Values estimated by a neural network for known or invented materials

ML-r2SCAN meta-GGA run on Ca2Zn3Si (Fmmm) finished: rigidity modulus = 36.7 GPa
ML-HSE06 + SOC run on In0.75Ga0.25As/In0.875Ga0.125As0.3125P0.6875, coherently strained to (001)-oriented InP (remark: this method failed a lab check) finished: ΔEc (In0.875Ga0.125As0.3125P0.6875 relative to In0.75Ga0.25As) = 0.29 eV
ML-r2SCAN meta-GGA run on AlBa on amorphous HfSiO4 (remark: a learned potential made the glass) finished: unrelaxed W_sep = 2.01 J/m^2
ML-r2SCAN+rVV10 run on Tl(0001) on ZnTiO3(0001) (ilmenite structure) (remark: this method failed a lab check) finished: work of separation = 0.73 J/m^2
ML-r2SCAN meta-GGA run on ZrCu4Al2 (P2_1/m, #11) finished: ħω_p = 3.68 eV
ML-r2SCAN meta-GGA run on Sc4CoZn (C2/c, #15) finished: predicted bandgap energy = 0.00 eV
ML-r2SCAN meta-GGA run on LaMgAl2S4 (I-42m) finished: clamped-ion dielectric permittivity ε(∞) = 8.4
ML-r2SCAN+rVV10 run on Nb2O5(100) [C2/c] with a CaP(10-10) [P-62m] overlayer (remark: this method failed a lab check) finished: work of separation = 1.53 J/m^2
ML-r2SCAN meta-GGA run on TlPaO3 (Pm-3m, #221), neutral V(O), O-rich finished: defect formation enthalpy ΔHf = 5.77 eV
ML-r2SCAN meta-GGA run on Sc5Ga3 (P63/mcm) finished: orientation-averaged linear expansion coefficient α(300 K) = 11.8 10⁻⁶/K
ML-r2SCAN+rVV10 with HSE06 band edges run on AgZn2InTe4 (I-42m, #121), I(Te), in the growth that favours it most (remark: further charges may be stable) finished: defect formation enthalpy with the Fermi energy at midgap = 0.88 eV
ML-HSE06 hybrid DFT run on BaBVO5 (P3_221, #154), B(i) (remark: further charges may be stable) finished: trap level Et − Ev (0/-) = 4.09 eV
ML-r2SCAN meta-GGA run on Mg2ZnTe3 (Cmc2_1, #36) finished: effective mass of holes = 0.92 mₑ
ML-HSE06 + SOC run on Si0.90625Sn0.09375/Sn0.65625Ge0.34375, coherently strained to (001)-oriented Si0.25Ge0.75 (remark: this method failed a lab check) finished: ΔEv (Si0.90625Sn0.09375 relative to Sn0.65625Ge0.34375) = -0.98 eV
ML-r2SCAN+U run on MnV2Cu8SO12 (C2/c, #15) finished: electron effective mass m* = 4.0 mₑ
ML-r2SCAN+rVV10 with HSE06 band edges run on TiRu(110) [Pm-3m] on Zn2PN3(100) [Cmc2_1] (remark: this method failed a lab check) finished: n-type Schottky barrier height = 1.87 eV
ML-r2SCAN meta-GGA run on K2CaP2WO10 (C2/c, #15) finished: clamped-ion dielectric permittivity ε(∞) = 2.86
ML-r2SCAN meta-GGA run on Fe3Al2Ge4 (Cmcm, #63) finished: rigidity modulus = 84 GPa
ML-r2SCAN meta-GGA run on LaZnSi2 (I4_1/amd, #141) finished: incompressibility = 84 GPa
ML-r2SCAN meta-GGA run on crystalline Ni3Ir/a-SiO2 gate stack (remark: a learned potential made the glass; this method failed a lab check) finished: eWF = 4.76 eV
ML-r2SCAN+rVV10 run on Ga-terminated 211 MAX-structured Ti2GaC(0001)/Tl(0001) interface (remark: this method failed a lab check) finished: work of separation = 1.28 J/m^2
ML-r2SCAN+D3 run on amorphous Si34Ga13Se53 (remark: a learned potential made the glass) finished: formation energy = -0.33 eV/atom
ML-r2SCAN meta-GGA run on Cs3LiGeO4(001) (P2_1/m, #11) finished: valence band maximum below the vacuum level = 3.13 eV
ML-r2SCAN+U run on Ba6Y3Be8FeO22 (P2/m, #10) finished: incompressibility = 117 GPa